ML estimates (not simulated directly)

1. NbRu3GeSb3 (R3): ML-HSE06 estimated energy band gap 0.36 eV
2. TiPb$_2$O$_6$ (titanium lead oxide) (P4$_2$/mnm, #136): ML-r²SCANh static dielectric constant ε$_0$ 28.5
3. cubic yttrium dodecaboride (110)/tetragonal germanium dioxide (100): ML-r²SCAN+rVV10 with HSE06 band edges (remark: this method failed a lab check) Schottky barrier to the conduction band -0.02 eV
4. Al2NiCu2 (Cmcm), (111) surface: an ML model of the study of adsorption in HSE06+D4 (starting from r²SCAN's structures) F adsorption energy (HSE06+D4) -1.53 eV
5. Zr$_2$O (zirconium oxide) (Im-3m, #229), (211) surface plane: ML-r²SCAN+rVV10 γ$_{surf}$ 2.10 J m⁻²
6. monolayer zirconium disulfide on a vanadium ditelluride electrode: ML-r²SCAN+rVV10 unrelaxed separation energy per unit area 0.28 J m⁻²
7. GdVO3 (Pc): ML-r2SCAN high-frequency dielectric constant ε$_∞$ (r2SCAN) 6.18
8. BaCuGe$_2$O$_6$ (I4/mmm, #139), (001) surface plane: ML-r2SCAN valence band maximum below the vacuum level 3.57 eV
9. intermetallic Hf$_2$RuAl (Fm-3m, #225), (331) surface plane: ML-r2SCAN workfunction 4.05 eV
10. orthorhombic dicobalt silicide (101)/rhombohedral gallium oxide (01-12): ML-r²SCAN+rVV10 with HSE06 band edges (remark: this method failed a lab check) Schottky barrier to the conduction band 1.11 eV
11. C$_{13}$H$_{16}$Al$_6$O (P-1, #2): ML-r²SCAN+rVV10 electron effective mass 3.0 m0
12. Ta$_2$Ni/germanium(111): ML-r²SCAN with HSE06 band edges (remark: this method failed a lab check) Schottky barrier to the conduction band 0.59 eV
13. HfRh8Ge2 (R-3): ML-r2SCAN estimated energy band gap 0.00 eV
14. lithium cobalt phosphate (P6_3cm): ML-r²SCAN+U+rVV10 G 45.0 GPa
15. orthorhombic K$_2$PtS$_2$(011) on top of tetragonal InPS$_4$(100): ML-r²SCAN+rVV10 (remark: this method failed a lab check) interfacial work of separation 0.27 J m⁻²
16. SrCuAuSi2 (I-4m2): ML-r2SCAN plasma energy 5.69 eV